Machine-learning estimates, not calculations

Nitrogen at an oxygen site beside boron at a hafnium site in baddeleyite-type HfO2 was studied in ML-HSE06, where its binding energy (positive if they attract) (between neutral defects) equals 2.45 eV.